At the ML-DFT-r2SCAN level, the (100) surface plane of Os3 Si1 Ti2 (Cmmm) shows a surface energy γ of 2.93 J/m2.
According to ML-DFT-r2SCAN, the (101) surface of Ca8Ti7SiO24 (I4/m) has a surface energy γ of 1.28 J/m2.
According to ML-r²SCAN+rVV10, the (101) surface plane of Bi4 Hg3 Mg4 Sb10 Sr6 (Pm) has a surface energy γ of 0.58 J/m2.
According to ML-DFT-r2SCAN, the (121) surface plane of Fe12 Mn1 Ni1 V2 (Pnma) has a surface energy γ of 2.52 J/m2.
According to ML-r²SCAN+rVV10, the (110) surface plane of β-CuAlCl4 has a surface energy γ of 0.20 J/m2.
According to ML-DFT-r2SCAN, the (11-22) surface of TlCrSeO6 (P312) has a surface energy γ of 0.90 J/m2.
According to ML-DFT-r2SCAN, the (110) surface plane of Ba2 La1 O12 Rb1 Ti4 (I4/mmm) has a surface energy γ of 1.08 J/m2.
At the ML-DFT-r2SCAN level, the (011) surface plane of Au1 In1 Rb1 Sn1 (P212121) shows a surface energy γ of 0.34 J/m2.
At the ML-DFT-r2SCAN level, the (30-31) surface plane of D019 Ti3Al shows a surface energy γ of 2.17 J/m2.
At the ML-DFT-r2SCAN level, the (101) surface of Ag2SrSiSe4 (I-4) shows a surface energy γ of 0.32 J/m2.
At the ML-DFT-r2SCAN level, the (010) surface plane of As12 Li3 Tc8 (C2/m) shows a surface energy γ of 0.99 J/m2.
According to ML-DFT-r2SCAN, the (001) surface plane of Al4 Ir1 Sr1 (Pmma) has a surface energy γ of 0.91 J/m2.
At the ML-DFT-r2SCAN level, the (131) surface plane of Na3 Pd7 (Cmmm) shows a surface energy γ of 1.01 J/m2.
According to ML-DFT-r2SCAN, the (10-12) surface plane of Ca4 Pd1 Te3 (P-3m1) has a surface energy γ of 0.49 J/m2.
According to ML-DFT-r2SCAN, the (130) surface plane of C2 Ge7 Nb7 Sn3 Y14 (Cm) has a surface energy γ of 1.45 J/m2.
At the ML-DFT-r2SCAN level, the (021) surface plane of C1 Zr1 (Cmcm) shows a surface energy γ of 2.17 J/m2.
At the ML-DFT-r2SCAN level, the (110) surface plane of Al1 Ga1 Hf16 O33 Te1 (P-1) shows a surface energy γ of 1.13 J/m2.
At the ML-DFT-r2SCAN level, the (001) surface plane of Ga1 Mg1 Sn2 (Cmcm) shows a surface energy γ of 0.43 J/m2.
According to ML-r²SCAN+rVV10, the (11-1) surface plane of Nb1 S4 (C2/c) has a surface energy γ of 0.17 J/m2.
At the ML-r²SCAN+U level, the (100) surface plane of trirutile CoTa2O6 shows a surface energy γ of 1.30 J/m2.
According to ML-DFT-r2SCAN, the (110) surface plane of Pr2 Y1 (I4/mmm) has a surface energy γ of 0.86 J/m2.
At the ML-DFT-r2SCAN level, the (001) surface of Nb2RuTe4 (C2/m) shows a surface energy γ of 0.31 J/m2.
According to ML-r²SCAN+U, the (010) surface plane of La1 Mn2 O5 (Pbam) has a surface energy γ of 1.38 J/m2.
According to ML-r²SCAN+U, the (001) surface plane of As1 Fe1 Ni1 O5 (Pnma) has a surface energy γ of 0.91 J/m2.
At the ML-DFT-r2SCAN level, the (101) surface plane of Ag1 Ba2 O3 (Pbcm) shows a surface energy γ of 0.67 J/m2.
According to ML-r²SCAN+rVV10, the (201) surface of MgGa4GeP6 (C222) has a surface energy γ of 1.05 J/m2.
According to ML-DFT-r2SCAN, the (10-11) surface plane of Ag3 Al1 Ca2 (R-3m) has a surface energy γ of 0.86 J/m2.
According to ML-DFT-r2SCAN, the (321) surface plane of Ga1 In1 Te4 Tl2 (I-42m) has a surface energy γ of 0.23 J/m2.
According to ML-r²SCAN+rVV10, the (310) surface of La5VTe4 (I4/m) has a surface energy γ of 0.67 J/m2.
At the ML-DFT-r2SCAN level, the (314) surface plane of C8 Er6 In1 Te3 (I4/mmm) shows a surface energy γ of 0.69 J/m2.
At the ML-DFT-r2SCAN level, the (011) surface plane of Ba1 Ga1 O6 Ti1 Y1 (Pc) shows a surface energy γ of 1.16 J/m2.
At the ML-DFT-r2SCAN level, the (010) surface plane of Ir4 Nb3 Ti1 (Cmmm) shows a surface energy γ of 2.54 J/m2.